Estimates, from a fitted model

For each compound: ML-estimated band gap E_g [eV]; ML-estimated bulk modulus [GPa]; ML-estimated average atomic volume [Å³]
Na2SnIn2S6 | 2.6 24.0 25.5
Cr0.9Cu0.1Cl3 | 1.9 19.1 22.3
Mn0.06Sr0.94CuSO | 1.3 72 17.00
Sr3Bi1.06N0.679Br0.291O0.05 | 0.9 40.6 30.6
BaMg3Co4O12 [Im-3] | 1.1 128 10.52
Sr2Nb4Te3O18 | 3.5 69 14.42
V0.76Sb0.24O2 | 1.1 151 10.57
RbLi0.1Se2Au2.9 | 1.8 14.4 27.7